Values estimated by a neural network (not simulated directly)

Calculations on NaTaxNb1−xO3 (x = 0.25)/BiGaxSc1−xO3 (x = 0.25) on a (001) LaInO3 substrate with an ML model of a dielectric-dependent hybrid with spin–orbit coupling (remark: this method failed a lab check) yield an electron barrier from the first layer into the second of 0.73 eV.

Calculations on Y2In3N5 (P31m, trigonal) with ML-DFT-r2SCAN yield a predicted band gap of 0.43 eV.

Calculations on BaCd2WN4 (Pmn2_1, orthorhombic) (300 K) with ML-DFT-r2SCAN yield an isotopically pure lattice thermal conductivity of 4.2 W/(m K).

Calculations on amorphous SiO2/HfO2 with a mixed-oxide dipole layer (50% Ca, 50% Yb) with ML-DFT-r2SCAN (remark: a learned potential made the glass; this method failed a lab check; the HfO2 is largely crystalline) yield a threshold shift of -0.602 V.

With ML-r2SCAN with hybrid band edges, we obtain for amorphous Sc0.6Tb0.4O1.5 on 4H-SiC (remark: a learned potential made the glass; this method failed a lab check; 4f levels left out) an electron barrier of 0.31 eV.

Calculations on Fr2RbGe3H15 (P2_12_12_1, orthorhombic) with ML-r2SCAN and r2SCAN+rVV10 yield a static dielectric constant of 5.69.

With ML-DFT-r2SCAN, we obtain for Al3Bi2AsS3 (I-4, tetragonal) a static dielectric constant of 13.2.

With ML-r2SCAN+rVV10 with HSE06 band edges, we obtain for P63/mmc BN(0001) on R-3m Sb2Te3(0001), fit 2 a valence offset (film less substrate) of -2.02 eV.